## melt-quenched amorphous Ni88P12 (at.%)
ML-r2SCAN results
remark: a learned potential made the glass
formation energy: -0.08 eV/atom

## glassy Ge39P32Se29 (at.%)
ML-r2SCAN+rVV10 results
remark: a learned potential made the glass
formation energy: 0.01 eV/atom

## melt-quenched amorphous Ti46Ga33Si21 (at.%)
ML-r2SCAN results
remark: a learned potential made the glass
formation energy: -0.39 eV/atom

## glassy (In2O3)0.268(Ga2O3)0.181(SnO2)0.304(GeO2)0.246
ML-r2SCAN+rVV10 results
remark: a learned potential made the glass
formation energy: -1.82 eV/atom

## glassy (WO3)0.76(SiO2)0.18(TiO2)0.06
ML-r2SCAN+rVV10 results
remark: a learned potential made the glass
formation energy: -2.37 eV/atom

## glassy Si0.81B0.19O0.953N0.635
ML-r2SCAN+rVV10 results
remark: a learned potential made the glass
formation energy: -2.04 eV/atom

## amorphous Ge22Ga36Te42
ML-r2SCAN+rVV10 results
remark: a learned potential made the glass
formation energy: -0.15 eV/atom

## glassy (TiO2)0.817(Ga2O3)0.183
ML-r2SCAN+rVV10 results
remark: a learned potential made the glass
formation energy: -2.94 eV/atom

## glassy (BaO)0.52(SiO2)0.48
ML-r2SCAN+rVV10 results
remark: a learned potential made the glass
formation energy: -3.19 eV/atom

## glassy Ge18Te12Se38S32 (at.%)
ML-r2SCAN+rVV10 results
remark: a learned potential made the glass
formation energy: -0.09 eV/atom

## glassy (WO3)0.56(ZrO2)0.44
ML-r2SCAN+rVV10 results
remark: a learned potential made the glass
formation energy: -2.77 eV/atom

## glassy Si54C26N20 (at.%, 2.502 g/cc)
ML-r2SCAN+rVV10 results
remark: a learned potential made the glass
formation energy: -0.13 eV/atom

## amorphous Sb50Ti39Ta11 oxide
ML-r2SCAN+rVV10 results
remark: a learned potential made the glass
formation energy: -2.32 eV/atom

## glassy (TiO2)0.489(SnO2)0.304(Ga2O3)0.087(GeO2)0.12
ML-r2SCAN+rVV10 results
remark: a learned potential made the glass
formation energy: -2.50 eV/atom

## glassy (Ga2O3)0.58(P2O5)0.42
ML-r2SCAN+rVV10 results
remark: a learned potential made the glass
formation energy: -2.23 eV/atom

## glassy (Nb2O5)0.82(Al2O3)0.18
ML-r2SCAN+rVV10 results
remark: a learned potential made the glass
formation energy: -2.89 eV/atom

## glassy Ge15Te80S5 (at.%)
ML-r2SCAN+rVV10 results
remark: a learned potential made the glass
formation energy: 0.07 eV/atom

## glassy Ag7Te93 (at.%)
ML-r2SCAN+rVV10 results
remark: a learned potential made the glass
formation energy: 0.12 eV/atom

## glassy Al0.84Ge0.16O0.962N0.412
ML-r2SCAN+rVV10 results
remark: a learned potential made the glass
formation energy: -2.38 eV/atom

## amorphous Si50Ba31Al19 oxynitride with 14% N
ML-r2SCAN+rVV10 results
remark: a learned potential made the glass
formation energy: -2.90 eV/atom

## amorphous Ge49Si6S14Sb31
ML-r2SCAN+rVV10 results
remark: a learned potential made the glass
formation energy: 0.07 eV/atom

## glassy Si32C68 (at.%, 2.719 g/cc)
ML-r2SCAN+rVV10 results
remark: a learned potential made the glass
formation energy: 0.48 eV/atom

## glassy Al0.8La0.14Si0.06O0.627N0.602
ML-r2SCAN+rVV10 results
remark: a learned potential made the glass
formation energy: -2.31 eV/atom

## glassy (In2O3)0.301(Ga2O3)0.203(SiO2)0.374(Al2O3)0.122
ML-r2SCAN+rVV10 results
remark: a learned potential made the glass
formation energy: -2.33 eV/atom